NH4PbI3 (space group Pm) / ML-r2SCAN+rVV10 / electron effective mass 0.4 m_e
In4YNaS8 (space group R3m) / ML-r2SCAN+rVV10 / electron effective mass 0.18 m_e
NpSrKO4 (space group I4mm) / ML-r²SCAN / electron effective mass 5 m_e
Rb4GeP4S12 (space group Amm2) / ML-r2SCAN+rVV10 / electron effective mass 2.0 m_e
C4H16Cl4N2O2Te (space group P-1) / ML-r2SCAN+rVV10 / electron effective mass 2.7 m_e
Al6RbSi2F27 (space group P-6m2) / ML-r2SCAN+rVV10 / electron effective mass 0.7 m_e
SnInCsCl6 (space group P312) / ML-r2SCAN+rVV10 / electron effective mass 1.2 m_e
SmLi4Ge3Se6S2 (space group P-1) / ML-r²SCAN / electron effective mass 0.7 m_e